## RhYGe in Cmcm
ML-DFT (r2SCAN) results
heat of formation: -1.0 eV/atom

## K<sub>12</sub>As<sub>8</sub>Os<sub>6</sub>O<sub>15</sub>F<sub>30</sub> in P-1
ML-r²SCAN+rVV10 results
hole effective mass: 25 m_e

## RuMoCr in Imma
ML-DFT (r2SCAN) results
Drude plasma frequency: 4.1 eV

## DyBO3 in P-1
ML-DFT (r2SCAN) results
optical permittivity ε<sub>opt</sub>: 3.4

## SnLi<sub>2</sub>Br<sub>4</sub> in C2/m
ML-hybrid DFT (HSE06) results
estimated band gap: 2.9 eV

## Sr2BeAs2 in P42/mcm, (100) surface
ML-r²SCAN+rVV10 results
surface energy: 0.8 J/m^2

## HfSe<sub>2</sub> monolayer in contact with Ir(100)
ML-r²SCAN+rVV10 results
energy per unit area to separate the interface into unrelaxed slabs: 1.5 J/m^2

## amorphous Sc<sub>0.45</sub>Zn<sub>0.44</sub>P<sub>0.11</sub>O<sub>1.39</sub>
ML-r²SCAN with HSE06's shift results
remark: a learned potential made the glass; this method failed a lab check
estimated band gap energy by the Tauc method: 4.6 eV

## SrCN<sub>2</sub>(01-12)/CsH(100) junction
ML-r²SCAN+rVV10 with HSE06 band edges results
valence band offset of SrCN<sub>2</sub> with respect to CsH: -0.5 eV

## IrGe deposited on AlGaN<sub>2</sub>(000-1)
ML-r²SCAN with HSE06 band edges results
remark: this method failed a lab check
n-type SBH: 2.0 eV

## AgSc<sub>2</sub>Li in Fm-3m
ML-DFT (r2SCAN) results
intrinsic resistivity at 300 K: 53 uOhm cm

## Na<sub>2</sub>As<sub>2</sub>CrTe<sub>4</sub> in C2/m
ML-hybrid DFT (HSE06) results
estimated band gap: 0.0 eV